Estimates, from a fitted model

# ML-estimated ionization energy [electronvolts]
Zn3IrN3: 5.30
KCdC3N3O3: 7.31
Ga6HoSe8: 5.82
NaSi2P3 (C2/c, monoclinic): 5.09
chalcopyrite magnesium germanium arsenide: 5.43
NaLi2Sb: 3.73
CsSeCl3: 6.64
CCl3GeH6N (Pc, monoclinic): 7.43
calcium nitride bromide (Ca2NBr): 3.93
Zn1.27Sn0.73N2: 5.68
K3Sb2I9: 5.93
Ga3B2P5: 5.90
Ca2PtN2: 3.06
ZrS1.48Se0.52: 6.70
Ga1.4Bi0.6O3: 6.34
CoC2N4Cs8Br2: 3.11
Pb5S2Br6: 6.40
CsO1.7952Se0.0748: 4.08
Zn1.32Sn0.68N2: 5.70
CsK2As: 1.82
SnCBr3O6F: 8.14
AgTiS2: 5.64
BaSnAs2: 4.24
Cd2AsBr2: 6.27
CH5P2TeBr3 (Pm-3m): 5.86
Cs3Nb4S17: 5.41
As0.44P0.56: 5.04
GaIn2S3: 6.42
H8C2S2I3ClN4: 6.55
Fe1.0165Mn0.0535Te: 5.33
Tl3Sb2I9: 5.97
Cu9NiMo6O28: 7.88